Calculated results with some random noise added

Task: estimate the approximate HSE06 result for a vacant titanium site beside lanthanum on the strontium site in tetragonal SrTiO3 (remark: sensitive to the host's soft mode; the perfect host can distort, which the reference lacks; the host may rearrange around La_Sr–v_Ti(+1); La_Sr–v_Ti can rearrange into a lower defect).
Answer: transition level above valence band (+1/-3) 0.93 eV